Surrogate-model predictions

diamond cubic Si in Fd-3m, Co interstitial as a nearest neighbour of the N_i defect | surrogate HSE06 | binding energy (positive if they attract) (between neutral defects): 1.79 eV